Estimates, from a fitted model

Columns: ML-estimated electron effective mass [free electron masses]; ML-estimated volume per atom [Å³/atom]; ML-estimated electronic permittivity
Ba1.92Sr0.08MgP2O8 is 0.55 14.48 2.73
Zn<sub>2</sub>Ge is 0.140 17.98 17.8
Na<sub>3</sub>IS<sub>2</sub> (#72) is 0.66 26.8 3.47
In<sub>4</sub>Cd<sub>3</sub>Se<sub>9</sub> is 0.132 28.0 6.6
Cd<sub>1.45</sub>In<sub>0.935</sub>Sc<sub>0.165</sub>Sn<sub>0.45</sub>O<sub>4</sub> is 0.220 12.85 4.17
ordered Ga<sub>0.875</sub>In<sub>0.125</sub>Sb is 0.0291 29.2 14.9
Cd<sub>1.15</sub>In<sub>1.7</sub>Sn<sub>0.1425</sub>Zr<sub>0.0075</sub>O<sub>4</sub> (#227) is 0.225 13.40 4.00
Cd0.93Cu0.07S is 0.221 23.8 5.6
KSe is 0.472 35.3 3.43
HgCa<sub>3</sub>CsSb<sub>3</sub> is 0.361 33.9 9.3
RhCs<sub>2</sub>Br<sub>5</sub> is 2.02 35.3 3.33
GaLiI<sub>4</sub> is 1.10 37.2 4.06
Tb<sub>4</sub>O<sub>3</sub>N<sub>2</sub> is 0.77 15.26 5.2
Cd<sub>3</sub>N<sub>2</sub> is 0.0484 15.48 10.4
SnMgAs<sub>2</sub> is 0.081 27.1 9.4
NaGeAs is 0.293 23.6 10.1